Crystal & Space group & Theory & Shear elastic modulus [GPa] \\
\hline
Zr2IrAu3 & Amm2, #38 & ML-DFT-r2SCAN & 61 \\
TaCr2C2P & P6_3/mmc, #194 & ML-DFT-r2SCAN & 142 \\
Ca10Al3Bi4Pt6Au2 & P-6m2 & ML-DFT-r2SCAN & 29 \\
Ca2Zr3O8 & C2/m, #12 & ML-DFT-r2SCAN & 52 \\
NaIrAsO6 & P-31c, #163 & ML-DFT-PBEsol & 37 \\
Ca3La3Cr3Co & Cmcm, #63 & ML-DFT-r2SCAN & 15 \\
Na3SmBr6 & R-3, #148 & ML-r2SCAN+rVV10 & 8 \\
Na3MgH5 & I4/mcm, #140 & ML-r2SCAN+rVV10 & 19 \\